Surrogate-model predictions

compound & symmetry & system & method & result \\
\hline
monoclinic ZrO2 & - & F on O's site next to In on Zr's site & ML-predicted HSE06 & binding energy (positive if they attract) (F_O(+1) + In_Zr(-1) → F_O–In_Zr(0)) 0.48 eV \\
crystalline InGaZnO4, with Ga and Zn ordered in rows & - & Si on the In sublattice as a nearest neighbour of an empty O lattice site & surrogate HSE06 & binding energy for all-neutral constituents -0.22 eV \\
cuprite Cu2O & - & Mg_Cu-S_O complex & surrogate HSE06 & reaction energy gain for Mg_Cu(0) + S_O(0) → Mg_Cu–S_O(0) 0.04 eV \\
germanium & - & extra, interstitial oxygen atom beside interstitial iron & estimated HSE06 & binding energy of the +1 complex 0.41 eV \\
cubic BN & - & Mg on B's site next to interstitial Cl & ML-HSE06 & binding energy (positive if they attract) (Mg_B(-1) + Cl_i(0) → Mg_B–Cl_i(-1)) 0.95 eV \\
3C-SiC & - & single Ru atom replacing Si with Sb on the Si sublattice as its nearest neighbour & ML-HSE06 & stabilization energy of the pair in Ru_Si(+1) + Sb_Si(+1) → Ru_Si–Sb_Si(+2) -0.35 eV \\
wurtzite AlN & P63mc & Cl_N-S_N complex & estimated HSE06 & neutral complex dissociation energy 0.24 eV \\
HfO2 & Pca21 & interstitial H next to interstitial Ni & ML-HSE06 & charge-conserving binding energy for H_i(+1) + Ni_i(+1) → H_i–Ni_i(+2) -0.09 eV \\
α-GaN & - & K interstitial as a nearest neighbour of substitutional Y on the Ga site & ML-estimated HSE06 & association energy for Y_Ga(0) + K_i(+1) → Y_Ga–K_i(+1) 0.11 eV \\
diamond cubic Si & Fd-3m & substitutional Ag on the Si sublattice paired with an As_Si substitution & ML-estimated HSE06 & binding energy of the complex formed via Ag_Si(-2) + As_Si(+1) → Ag_Si–As_Si(-1) 1.35 eV \\
zinc-blende AlAs & - & Be at an Al site next to S replacing an As atom & ML-HSE06 & binding energy (positive if they attract) (between neutral defects) 2.72 eV \\
low quartz (SiO2) & - & nearest-neighbour pair of the Al-on-Si substitution and Ba occupying one Si site & ML-HSE06 & association energy for Al_Si(0) + Ba_Si(+1) → Al_Si–Ba_Si(+1) 1.94 eV \\
zinc-blende BAs & - & 1NN complex of Se substituting for As with the Hf_B substitutional defect & ML-estimated HSE06 & binding energy of the +2 complex -0.31 eV \\
wurtzite ZnO & - & interstitial Cl next to interstitial Fe & ML-HSE06 & pair binding energy (Cl_i(+1) + Fe_i(+1) → Cl_i–Fe_i(+2)) -0.27 eV \\
β-Ga2O3 & - & complex of an extra, interstitial chromium atom and an oxygen interstitial & ML-estimated HSE06 & binding energy evaluated at mid-gap 0.7 eV \\
anatase TiO2 & - & 1NN complex of interstitial F with Al on the Ti sublattice & ML-estimated HSE06 & binding energy (positive if they attract) (Al_Ti(-1) + F_i(+1) → Al_Ti–F_i(0)) 0.7 eV \\